Machine-learning estimates, not calculations

formula & symmetry & case & method & remark & result \\
\hline
GaN (gallium nitride) & - & manganese–titanium defect pair (Mn_{Ga}–Ti_{Ga}) & surrogate HSE06 hybrid DFT & shallow levels aren't counted & transition level below conduction band (+1/0) 2.06 eV \\
monoclinic gallium oxide & - & silver–fluorine defect pair (Ag_{Ga}–F_{i}) & ML-predicted HSE06 hybrid DFT & shallow levels aren't counted & transition level below conduction band (0/-1) 2.91 eV \\
low quartz (silica) & - & arsenic–germanium defect pair (As_{O}–Ge_{Si}) & ML-estimated HSE06 hybrid DFT & shallow levels aren't counted & transition level below conduction band (+2/+1) 6.36 eV \\
anatase titanium dioxide & I4_1/amd & molybdenum–vacancy defect pair (Mo_{Ti}–V_{O}) & estimated HSE06 hybrid DFT & shallow levels aren't counted & transition level below conduction band (+4/+3) 0.93 eV \\
monoclinic ZrO2 & P21/c & Ba on Zr's site next to Cl on O's site & ML-estimated HSE06 hybrid DFT & shallow levels aren't counted & transition level below conduction band (+1/-1) 3.74 eV \\